ML-r2SCAN gives monoclinic CuLiBr2F [#15] an average electron effective mass of 9 m₀.
ML-r2SCAN+rVV10 predicts that triclinic C12H17MnN3 [#2] has an average electron effective mass of 6 m₀.
ML-r2SCAN+rVV10 predicts that monoclinic ScY2Rb3S6 [#12] has an average electron effective mass of 0.6 m₀.
ML-r2SCAN+U+rVV10 predicts that triclinic VMnMgF6 [#1] has an average electron effective mass of 0.6 m₀.
ML-r2SCAN+U gives Sr6Cr3Fe6Bi3O26 [P21/m] an average electron effective mass of 3 m₀.
ML-r2SCAN+U+rVV10 gives Al2BiI8 [C2/c] an average electron effective mass of 3 m₀.
ML-r2SCAN+rVV10 predicts that rhombohedral Ag3TeI [#146] has an average electron effective mass of 0.18 m₀.
ML-r2SCAN+rVV10 predicts that AgBi2LiSe4 [Pmn21] has an average electron effective mass of 0.4 m₀.
ML-r2SCAN gives rhombohedral Ta2Te4O13 [#167] an average electron effective mass of 2.1 m₀.
ML-r2SCAN gives BaAl4P10 [P21] an average electron effective mass of 0.6 m₀.
ML-r2SCAN predicts that LuZrO3F [R-3m] has an average electron effective mass of 1.4 m₀.
ML-r2SCAN+U predicts that monoclinic Cr3Ra5O12Cl [#14] has an average electron effective mass of 16 m₀.
ML-r2SCAN predicts that CuNiGe6S11 [P-1] has an average electron effective mass of 4 m₀.
ML-r2SCAN gives hexagonal CuLa3O5 [#194] an average electron effective mass of 1.2 m₀.
ML-r2SCAN gives monoclinic Ta3AsP6O24 [#13] an average electron effective mass of 5 m₀.
ML-r2SCAN+rVV10 predicts that C16H24Cl2N2O4 [P-1] has an average electron effective mass of 6 m₀.
ML-r2SCAN+rVV10 predicts that trigonal BaAg2GeMo4S14 [#154] has an average electron effective mass of 2.4 m₀.
ML-r2SCAN+rVV10 predicts that monoclinic YBa3Se4Cl [#11] has an average electron effective mass of 0.6 m₀.
ML-r2SCAN+rVV10 gives monoclinic Ba4As2IF [#10] an average electron effective mass of 0.5 m₀.
ML-r2SCAN gives Li4GeHfS6 [C2] an average electron effective mass of 0.6 m₀.
ML-r2SCAN+U gives CsMo(AsO4)2 [P-1] an average electron effective mass of 5 m₀.
ML-r2SCAN+rVV10 predicts that rhombohedral Na2H2Te [#166] has an average electron effective mass of 0.5 m₀.
ML-r2SCAN+rVV10 gives Cs4MnCoO4 [Ibam] an average electron effective mass of 1.5 m₀.
ML-r2SCAN predicts that trigonal sodium tetrafluoroscandate [#144] has an average electron effective mass of 16 m₀.
ML-r2SCAN predicts that Li2MgAl2O6 [C2] has an average electron effective mass of 2.0 m₀.
ML-r2SCAN+rVV10 predicts that orthorhombic VRb3O2S2 [#44] has an average electron effective mass of 3 m₀.
ML-r2SCAN+rVV10 predicts that triclinic C6H9N3O5 [#2] has an average electron effective mass of 7 m₀.
ML-r2SCAN+rVV10 predicts that B16H18N4O4 [P-1] has an average electron effective mass of 6 m₀.
ML-r2SCAN, without spin-orbit coupling, over all directions gives monoclinic Y2Ba2O5 [#14] an average electron effective mass of 0.7 m₀.
ML-r2SCAN+rVV10 gives C11H14OS [P-1] an average electron effective mass of 5 m₀.
ML-r2SCAN+rVV10 predicts that trigonal HgCsI3 [#152] has an average electron effective mass of 0.4 m₀.
ML-HSE06 with spin-orbit coupling where it matters, over all directions predicts that orthorhombic Sr2Si3BO9 [#25] has an average electron effective mass of 0.8 m₀.